Nd2O2S (01-11) (P-3m1) grown on Si (100) (Fd-3m), fit 2 by ML-r2SCAN+rVV10 with HSE06 band edges (remark: 4f levels left out) → valence offset (film less substrate) -2.30 eV
P21/c La2SiO5(100) on Fm-3m PbS(110), fit 2 by ML-r2SCAN+rVV10 with HSE06 band edges → valence offset (film less substrate) -2.70 eV
SrSnO3 (010) (Pnma) grown on K2UO4 (001) (I4/mmm) by ML-r2SCAN+rVV10 with HSE06 band edges → valence offset (film less substrate) 0.23 eV
LaCuO2 (01-12) (R-3m) grown on InGaP2 (112) (P-4m2) [zincblende (110)] by ML-r2SCAN+rVV10 with HSE06 band edges → valence offset (film less substrate) -1.16 eV
NaCl (100) (Fm-3m) grown on Sr4As2O (001) (I4/mmm) by ML-r2SCAN+rVV10 with HSE06 band edges → valence offset (film less substrate) -4.02 eV
Ge (100) (Fd-3m) grown on BaSnO3 (100) (Pm-3m), fit 2 by ML-r2SCAN+rVV10 with HSE06 band edges → valence offset (film less substrate) 3.05 eV
Ar (100) (Fm-3m) grown on Ba2NF (10-14) (R-3m) by ML-r2SCAN+rVV10 with HSE06 band edges → valence offset (film less substrate) -7.25 eV
CaTe (100) (Fm-3m) grown on AlAs (110) (F-43m) by ML-r2SCAN+rVV10 with HSE06 band edges → valence offset (film less substrate) 0.24 eV
InP (100) (F-43m) grown on B6As (10-11) (R-3m) by ML-r2SCAN+rVV10 with HSE06 band edges → valence offset (film less substrate) 0.89 eV
BN (0001) (P6_3/mmc) grown on Sr2Si (100) (Pnma) by ML-r2SCAN+rVV10 with HSE06 band edges → valence offset (film less substrate) -4.48 eV
NaF (100) (Fm-3m) grown on Sb2TeSe2 (0001) (R3m) by ML-r2SCAN+rVV10 with HSE06 band edges → valence offset (film less substrate) -3.56 eV
P41212 SiO2(001) on P3221 SiO2(10-11), fit 2 by ML-r2SCAN+rVV10 with HSE06 band edges → valence offset (film less substrate) 0.02 eV
Y3Al5O12 (110) (Ia-3d) grown on AlP (110) (F-43m) by ML-r2SCAN+rVV10 with HSE06 band edges → valence offset (film less substrate) -2.82 eV
TbN (100) (Fm-3m) grown on Sr4P2O (001) (I4/mmm) by ML-r2SCAN+rVV10 with HSE06 band edges (remark: 4f levels left out) → valence offset (film less substrate) 0.07 eV
P63/mmc TlInS2(0001) on R-3m RbHoSe2(10-14) by ML-r2SCAN+rVV10 with HSE06 band edges (remark: 4f levels left out) → valence offset (film less substrate) 0.79 eV
P42/mnm GeO2(101) on C2/m Al2O3(100) by ML-r2SCAN+rVV10 with HSE06 band edges → valence offset (film less substrate) 0.03 eV
KAs (001) (P2_12_12_1) grown on PbTe (110) (Fm-3m) by ML-r2SCAN+rVV10 with HSE06 band edges → valence offset (film less substrate) 0.80 eV
MgGeAs2 (001) (I-42d) grown on SnF4 (001) (I4/mmm) by ML-r2SCAN+rVV10 with HSE06 band edges → valence offset (film less substrate) 4.89 eV
CuGaSe2 (101) (I-42d) grown on Zn2PN3 (100) (Cmc2_1) by ML-r2SCAN+rVV10 with HSE06 band edges → valence offset (film less substrate) 0.93 eV
Pnma SrZrO3(010) on Fm-3m CaTe(100) by ML-r2SCAN+rVV10 with HSE06 band edges → valence offset (film less substrate) -3.46 eV
P-3m1 CaMg2Bi2(0001) on Imma MgB7(011) by ML-r2SCAN+rVV10 with HSE06 band edges → valence offset (film less substrate) 1.06 eV
F-43m CdTe(110) on I41/a CaMoO4(101) by ML-r2SCAN+rVV10 with HSE06 band edges → valence offset (film less substrate) 2.51 eV
CaI2 (0001) (P-3m1) grown on TiO2 (100) (P4_2/mnm) by ML-r2SCAN+rVV10 with HSE06 band edges → valence offset (film less substrate) 1.56 eV
NbO2 (100) (I4_1/a) grown on Ba3P2O8 (0001) (R-3m) by ML-r2SCAN+rVV10 with HSE06 band edges → valence offset (film less substrate) 1.18 eV